{"compound": "a-La0.69Te0.31O0.84N0.54", "method": "ML-r²SCAN", "remark": "a learned potential made the glass", "estimated band gap E_g including band-tail states [eV]": 2.24}
{"compound": "a-Sn28Si16Te29S27 (at.%)", "method": "ML-r2SCAN+D3", "remark": "a learned potential made the glass", "estimated bandgap without tail states [eV]": 1.56}
{"compound": "a-(Al2O3)0.676(Sc2O3)0.176(SiO2)0.148", "method": "ML-r²SCAN", "remark": "a learned potential made the glass", "estimated band gap E_g including band-tail states [eV]": 4.24}
{"compound": "a-(SiO2)0.864(Ta2O5)0.136", "method": "ML-r²SCAN", "remark": "a learned potential made the glass", "estimated band gap E_g including band-tail states [eV]": 4.26}
{"compound": "amorphous Al43Si40Sr17 oxynitride with 37% N", "method": "ML-r²SCAN", "remark": "a learned potential made the glass", "estimated band gap E_g including band-tail states [eV]": 3.22}
{"compound": "amorphous Al53La34Si8Ta5 oxide", "method": "ML-r²SCAN", "remark": "a learned potential made the glass", "estimated band gap E_g including band-tail states [eV]": 4.23}
{"compound": "amorphous Ti53As47 oxide", "method": "ML-r²SCAN", "remark": "a learned potential made the glass", "estimated band gap E_g including band-tail states [eV]": 2.94}
{"compound": "a-Cs30Ga22Si20Se28 (at.%)", "method": "ML-r2SCAN+D3", "remark": "a learned potential made the glass", "estimated bandgap without tail states [eV]": 1.95}
{"compound": "a-(Y2O3)0.598(Al2O3)0.187(SiO2)0.214", "method": "ML-HSE06", "remark": "a learned potential made the glass", "estimated band gap E_g including band-tail states [eV]": 5.19}
{"compound": "a-Ga14Si27Se59 (at.%)", "method": "ML-HSE06", "remark": "a learned potential made the glass", "estimated bandgap without tail states [eV]": 2.65}
{"compound": "amorphous Si96Ti4 oxide", "method": "ML-HSE06", "remark": "a learned potential made the glass", "estimated band gap E_g including band-tail states [eV]": 5.76}
{"compound": "a-(Y2O3)0.363(Al2O3)0.25(SiO2)0.387", "method": "ML-r²SCAN", "remark": "a learned potential made the glass", "estimated band gap E_g including band-tail states [eV]": 4.46}